Properties predicted by machine learning for possibly hypothetical materials.

## NaGaBr4 (P2_12_12_1, #19)
ML-r2SCAN+rVV10 results
estimated smallest direct band-gap energy Eg,dir: 4.04 eV

## Sr6Co4O13 (Fddd)
ML-r2SCAN shifted to the HSE06 gap results
n(0): 2.44

## KZnGaF6 (P4_2nm, #102)
ML-r2SCAN results
ab-plane effective electron mass: 0.53 m0

## LaHf2Rh2 (I4/mmm)
ML-r2SCAN results
spin-orbit-corrected cohesive energy E_coh: 6.04 eV/atom